# Values estimated by a neural network for known or invented materials (not first-principles results)

Compound; Space group; System; Functional; Remark; Result
Zr4WMo7O32; P1; -; ML-r2SCANh; -; static dielectric constant 12.3
MgCa₃O₄; No. 65; platinum atom occupying a calcium lattice site, at the defect's most favorable μ limit; ML-r2SCAN with HSE06 band edges; further charges may be stable; ΔHf (EF = E_VBM + Eg/2) 1.62 eV
V₃Ta₅Ra₃At₂O₂₂; No. 26; (110) surface plane; ML-r2SCAN+rVV10; -; ionization potential 5.91 eV
Pb2Pd(HfO3)2Cl2; P-1; -; ML-r²SCAN; -; bulk elastic modulus 62 GPa
Al₁₁IrY; No. 12; (001) surface plane; ML-RPBE; -; RPBE adsorption energy of S -1.64 eV
V2NiRh; I4/mmm; neutral Rh vacancy, Rh-rich; ML-r²SCAN; -; formation energy E_f 3.16 eV
Al₀.₅In₀.₅As–In₀.₀₆₂₅Al₀.₅₆₂₅Ga₀.₃₇₅Sb heterointerface, strained to InP (001); -; -; ML-HSE06 + spin-orbit coupling; this method failed a lab check; conduction band step from In₀.₅Al₀.₅As to In₀.₀₆₂₅Al₀.₅₆₂₅Ga₀.₃₇₅Sb 0.40 eV
GaO₂; No. 15; -; ML-HSE06; -; optical permittivity ε_opt 3.12
Si₃Se₄; No. 166; -; ML-r2SCAN+D3; -; estimated band gap 0.00 eV
amorphous Hf80Fe13Al7 oxynitride with 14% N; -; -; ML-r2SCAN+rVV10; a learned potential made the glass; formation energy -3.23 eV per atom
Zr₁₀Ge₆C; No. 162; -; ML-r²SCAN; -; modulus of elasticity in shear 90 GPa
ThAl₂CaO₆; No. 1; -; ML-r²SCAN; -; modulus of elasticity in shear 100 GPa
Er₅Si₄; No. 14; (100) surface plane; ML-RPBE; -; RPBE adsorption energy of S -2.56 eV
LaCuZrO6; P-31c; -; ML-r²SCAN; -; average electron effective mass 8.7 m_e
Mo₂WC₃; No. 187; (111) surface plane; an ML model of the study of adsorption in HSE06 (starting from r2SCAN's structures); -; H₂O adsorption energy (HSE06) -0.98 eV
Fm3̄m manganese(II) oxide (100) on P4₂/mnm nickel fluoride (110); -; -; ML-r2SCAN+rVV10 with HSE06 band edges; -; valence band step from NiF₂ to MnO 2.37 eV
amorphous magnesium-arsenic-phosphorus-selenium (11 at.% Mg, 12 at.% As, 10 at.% P and 67 at.% Se); -; -; ML-r2SCAN+rVV10; a learned potential made the glass; formation energy -0.21 eV per atom
GaOCl; No. 29; -; ML-HSE06; -; estimated band gap 4.46 eV
amorphous phosphorus-selenium-sulfur (19 at.% P, 53 at.% Se and 28 at.% S); -; -; ML-r2SCAN with HSE06's shift; "a learned potential made the glass; this method failed a lab check"; estimated Tauc optical gap 1.81 eV
Re₂Y; No. 74; -; ML-r²SCAN; -; plasma frequency ωp 4.02 eV
Ir₆V₂Nb; No. 5; -; ML-r²SCAN; -; electrical resistivity at 300 K 47 uOhm cm
a-Nb₁₄.₆Al₁₃.₉Mg₇.₁O₆₄.₄; -; -; ML-r2SCAN+rVV10; a learned potential made the glass; formation energy -3.00 eV per atom
Cs2AgYF6; Fm-3m; -; ML-r²SCAN; -; average electron effective mass 0.52 m_e
Na₀.₅K₀.₅TaO₃–silver tantalate heterointerface, strained to SrTiO₃ (001); -; -; an ML model of a dielectric-dependent hybrid + spin-orbit coupling; this method failed a lab check; valence band step from AgTaO₃ to K₀.₅Na₀.₅TaO₃ -0.82 eV
a-Bi₁₈.₉W₁₃.₂O₆₇.₉; -; -; ML-r2SCAN+rVV10; a learned potential made the glass; tensile modulus 41.0 GPa
F4̄3m cadmium telluride (100) on R3̄m KErTe₂(101̄4); -; -; ML-r2SCAN+rVV10 with HSE06 band edges; 4f levels left out; valence band step from KErTe₂ to CdTe 0.05 eV
Hf₁₆Pd₈Ge₇RuO₆₄; No. 111; -; ML-HSE06; -; estimated band gap 2.30 eV
V₁₀Li₂Se₄S₇; No. 70; -; ML-r²SCAN; -; effective mass of a hole (m*h) 5.7 m_e
SnV4Se8; C2/m; -; ML-PBEsol + spin-orbit coupling; -; electrical resistivity at 300 K 179 uOhm cm
SrBaH₂F₆; No. 15; -; ML-r²SCAN; -; average electron effective mass 0.56 m_e
amorphous Zr63Fe37 oxide; -; -; ML-r2SCAN+rVV10; a learned potential made the glass; formation energy -3.21 eV per atom
Mg₂CaSe₃; No. 139; (001) surface plane; ML-r2SCAN+rVV10; -; ionization potential 5.25 eV